# Predictions of a model fitted to DFT (not first-principles results)

compound  space group  case  theory  result
RaGa₂O₃S  No. 44  T/K = 300  ML-r²SCAN  isotopically pure lattice thermal conductivity 1.76 W m⁻¹ K⁻¹
Rb₂Zr₂S₅  No. 64  T/K = 300  ML-r²SCAN+rVV10  isotopically pure lattice thermal conductivity 1.07 W m⁻¹ K⁻¹
CaLaZnTaO₆  No. 7  -  ML-r²SCAN  direction-averaged phonon thermal conductivity of the isotopically pure crystal at 300 K from the Boltzmann transport equation with r2SCAN 2.66 W m⁻¹ K⁻¹
Mg₄Ga₃Sb₂P₃N₁₄  No. 7  T/K = 300  ML-r²SCAN  isotopically pure lattice thermal conductivity 20.0 W m⁻¹ K⁻¹
YZn₃As₃  No. 62  -  ML-r²SCAN+rVV10  direction-averaged phonon thermal conductivity of the isotopically pure crystal at 300 K from the Boltzmann transport equation with r2SCAN 1.99 W m⁻¹ K⁻¹
K₄Mg₉Cd₂In₆Te₁₆  No. 12  -  ML-r²SCAN  direction-averaged phonon thermal conductivity of the isotopically pure crystal at 300 K from the Boltzmann transport equation with r2SCAN 0.52 W m⁻¹ K⁻¹
In₃Al₅O₁₂  No. 230  T/K = 300  ML-r²SCAN  isotopically pure lattice thermal conductivity 3.5 W m⁻¹ K⁻¹
Ni₅Rh₂O₈  No. 2  T/K = 300  ML-r²SCAN+U  isotopically pure lattice thermal conductivity 11.4 W m⁻¹ K⁻¹